{"formula": "Ia3̄ Y₂O₃ (110) deposited on Pnma TiB (101)", "xc": "ML-r²SCAN+rVV10", "remark": "this method failed a lab check", "W_sep [J/m^2]": 2.45}
{"formula": "P6₃/mmc Re (101̄1) deposited on P4̄3m Cu₃NbTe₄ (100)", "xc": "ML-r²SCAN+rVV10", "remark": "this method failed a lab check", "W_sep [J/m^2]": 1.99}